Properties predicted by machine learning for materials that may not exist (not calculations):

| Compound | Space group | Case | Functional | Remark | Ionization potential [eV] |
|---|---|---|---|---|---|
| Sn₂As₂O₇(010) surface | P1̄ | - | ML-PBEsol | - | 6.08 |
| ordered Sr₀.₂₅Ba₀.₇₅Tm₂O₄(110) surface | P4̄m2 | - | ML-r2SCAN | 4f levels left out | 4.46 |
| SnBaO₃(110) surface | Pm3̄m | - | ML-r2SCAN+rVV10 | - | 6.45 |
| GaInZnSe₄(100) surface | I4̄ | - | ML-r2SCAN+rVV10 | - | 6.07 |
| Li₂O(101̄0) surface | P6₃/mmc | - | ML-r2SCAN | - | 3.57 |
| MoAl₄MgAs₆(110) surface | I4̄2d | - | ML-r2SCAN | - | 5.24 |
| CaAl2Se2O2 | Ama2 | (100) surface | ML-r2SCAN | - | 5.15 |
| Mg3V2Si4O14 | C2/c | (001) surface | ML-r2SCAN+U | - | 5.08 |
| GdAl₂O₅H(101) surface | P2₁ | - | ML-r2SCAN | - | 6.20 |
| Zn₁₅BaS₁₆(111̄) surface | Pm | - | ML-r2SCAN | - | 5.89 |
| Bi₇YP₈O₃₂(211) surface | Ima2 | - | ML-r2SCAN | - | 6.77 |
| Ba3Ge4Se | I4/mcm | (100) surface | ML-r2SCAN+rVV10 | - | 3.09 |